# Values estimated by a neural network for materials that may not exist (not simulated directly)

β-AlIn0.25Ga0.75O3/β-AlGaO3 on β-Ga2O3(001) / an ML model of a dielectric-dependent hybrid+SOC (remark: this method failed a lab check) / VBM of β-AlIn0.25Ga0.75O3 relative to β-AlGaO3: -0.03 eV
SrHfxGe1−xO3 (x = 0.25)/KTaxSb1−xO3 (x = 0.25) heterojunction (substrate: SrTiO3(001)) / an ML model of a dielectric-dependent hybrid+SOC (remark: this method failed a lab check) / VBM of SrHf0.25Ge0.75O3 relative to KTa0.25Sb0.75O3: 0.66 eV
KNbO3/BaxPb1−xTiO3 (x = 0.5) heterojunction (substrate: LaGaO3(001)) / an ML model of a dielectric-dependent hybrid+SOC (remark: this method failed a lab check) / VBM of KNbO3 relative to Ba0.5Pb0.5TiO3: -1.06 eV
KNbxSb1−xO3 (x = 0.25)/NaSbO3 heterojunction (substrate: LSAT(001)) / an ML model of a dielectric-dependent hybrid+SOC (remark: this method failed a lab check) / VBM of KNb0.25Sb0.75O3 relative to NaSbO3: 0.31 eV
β-Al0.25In0.5Ga1.25O3/β-Al1.5In0.5O3 on β-Al0.5In0.5GaO3(001) / an ML model of a dielectric-dependent hybrid+SOC (remark: this method failed a lab check) / VBM of β-Al0.25In0.5Ga1.25O3 relative to β-Al1.5In0.5O3: 0.44 eV
Sr0.5Pb0.5Ti0.75Ge0.25O3/LaAlxSc1−xO3 (x = 0.5) heterojunction (substrate: SrTiO3(001)) / an ML model of a dielectric-dependent hybrid+SOC (remark: this method failed a lab check) / VBM of Sr0.5Pb0.5Ti0.75Ge0.25O3 relative to LaAl0.5Sc0.5O3: 1.09 eV
AgTaO3/AgNbO3 heterojunction (substrate: AgTaO3(001)) / an ML model of a dielectric-dependent hybrid+SOC (remark: this method failed a lab check) / VBM of AgTaO3 relative to AgNbO3: -0.26 eV
β-Al0.75In0.5Ga0.75O3/β-AlGaO3 heterojunction (substrate: β-AlGaO3(010)) / an ML model of a dielectric-dependent hybrid+SOC (remark: this method failed a lab check) / VBM of β-Al0.75In0.5Ga0.75O3 relative to β-AlGaO3: 0.14 eV
β-AlInxGa1−xO3 (x = 0.25)/β-Al1.25In0.25Ga0.5O3 heterojunction (substrate: β-In0.25Ga1.75O3(−201)) / an ML model of a dielectric-dependent hybrid+SOC (remark: this method failed a lab check) / VBM of β-AlIn0.25Ga0.75O3 relative to β-Al1.25In0.25Ga0.5O3: 0.08 eV
La0.5Bi0.5Ga0.75In0.25O3/LaGaO3 on LaGaO3(001) / an ML model of a dielectric-dependent hybrid+SOC (remark: this method failed a lab check) / VBM of La0.5Bi0.5Ga0.75In0.25O3 relative to LaGaO3: 0.79 eV
β-Al1.25In0.5Ga0.25O3/β-(InxGa1−x)2O3 (x = 0.125) heterojunction (substrate: β-AlIn0.5Ga0.5O3(010)) / an ML model of a dielectric-dependent hybrid+SOC (remark: this method failed a lab check) / VBM of β-Al1.25In0.5Ga0.25O3 relative to β-In0.25Ga1.75O3: -0.14 eV
MgSnO3/SrZrxTi1−xO3 (x = 0.25) heterojunction (substrate: LaScO3(001)) / an ML model of a dielectric-dependent hybrid+SOC (remark: this method failed a lab check) / VBM of MgSnO3 relative to SrZr0.25Ti0.75O3: -0.69 eV
PbZrO3/BaxPb1−xZrO3 (x = 0.5) heterojunction (substrate: LaScO3(001)) / an ML model of a dielectric-dependent hybrid+SOC (remark: this method failed a lab check) / VBM of PbZrO3 relative to Ba0.5Pb0.5ZrO3: 0.28 eV
KTaO3/YAlxSc1−xO3 (x = 0.75) heterojunction (substrate: PbZr0.5Hf0.5O3(001)) / an ML model of a dielectric-dependent hybrid+SOC (remark: this method failed a lab check) / VBM of KTaO3 relative to YAl0.75Sc0.25O3: 0.22 eV
BiScO3/BaHfxSn1−xO3 (x = 0.25) heterojunction (substrate: BaTiO3(001)) / an ML model of a dielectric-dependent hybrid+SOC (remark: this method failed a lab check) / VBM of BiScO3 relative to BaHf0.25Sn0.75O3: 1.43 eV
LaLuO3/LaxBi1−xScO3 (x = 0.5) heterojunction (substrate: SrSnO3(001)) / an ML model of a dielectric-dependent hybrid+SOC (remark: this method failed a lab check) / VBM of LaLuO3 relative to La0.5Bi0.5ScO3: -0.26 eV
β-Al0.75In0.5Ga0.75O3/β-(AlxGa1−x)2O3 (x = 0.125) heterojunction (substrate: β-AlGaO3(010)) / an ML model of a dielectric-dependent hybrid+SOC (remark: this method failed a lab check) / VBM of β-Al0.75In0.5Ga0.75O3 relative to β-Al0.25Ga1.75O3: 0.09 eV
β-Al1.25In0.5Ga0.25O3/β-AlIn0.5Ga0.5O3 on β-Al0.25Ga1.75O3(−201) / an ML model of a dielectric-dependent hybrid+SOC (remark: this method failed a lab check) / VBM of β-Al1.25In0.5Ga0.25O3 relative to β-AlIn0.5Ga0.5O3: -0.13 eV
β-(AlxGa1−x)2O3 (x = 0.75)/β-Al0.5In0.25Ga1.25O3 heterojunction (substrate: β-Ga2O3(−201)) / an ML model of a dielectric-dependent hybrid+SOC (remark: this method failed a lab check) / VBM of β-Al1.5Ga0.5O3 relative to β-Al0.5In0.25Ga1.25O3: -0.51 eV
KTaO3/Ca0.5Pb0.5SnO3 on AgTaO3(001) / an ML model of a dielectric-dependent hybrid+SOC (remark: this method failed a lab check) / VBM of KTaO3 relative to Ca0.5Pb0.5SnO3: -0.98 eV
SrHfxTi1−xO3 (x = 0.25)/CaZrO3 heterojunction (substrate: K0.5Ag0.5NbO3(001)) / an ML model of a dielectric-dependent hybrid+SOC (remark: this method failed a lab check) / VBM of SrHf0.25Ti0.75O3 relative to CaZrO3: 0.53 eV
β-Al1.25In0.5Ga0.25O3/β-(InxGa1−x)2O3 (x = 0.125) heterojunction (substrate: β-Al0.75Ga1.25O3(010)) / an ML model of a dielectric-dependent hybrid+SOC (remark: this method failed a lab check) / VBM of β-Al1.25In0.5Ga0.25O3 relative to β-In0.25Ga1.75O3: -0.09 eV
LaxBi1−xGaO3 (x = 0.5)/BiScO3 heterojunction (substrate: SrTiO3(001)) / an ML model of a dielectric-dependent hybrid+SOC (remark: this method failed a lab check) / VBM of La0.5Bi0.5GaO3 relative to BiScO3: -0.31 eV
β-Al0.75In0.5Ga0.75O3/β-(AlxGa1−x)2O3 (x = 0.375) heterojunction (substrate: β-Al1.5Ga0.5O3(001)) / an ML model of a dielectric-dependent hybrid+SOC (remark: this method failed a lab check) / VBM of β-Al0.75In0.5Ga0.75O3 relative to β-Al0.75Ga1.25O3: 0.30 eV